Machine-learning estimates, not calculations

When vanadium migration by the vacancy mechanism in Ag (Fm-3m) (fcc, on Ag's site, paired with a vacancy of Ag) is calculated with surrogate r²SCAN, the migration barrier is 0.6 eV.
When Al substituting for Hf adjacent to one Co atom in an interstitial position in polar orthorhombic HfO2 (Pca21) is calculated with ML-HSE06 (remark: shallow levels aren't counted), the transition level for -2/-4 relative to the VBM is 6.02 eV.